Mn11CoGe4 [Pmm2]; ML-DFT (r2SCAN); bulk modulus K 87 GPa
Rh2InP2 (102) [I4/mmm]; ML-DFT (r2SCAN); specific surface energy 0.68 J m⁻²
Sm6MoO12 [R-3]; ML-DFT (r2SCAN); bulk modulus K 147 GPa
RuRhAlSi [F-43m]; ML-DFT (r2SCAN); unscreened plasma frequency 4.27 eV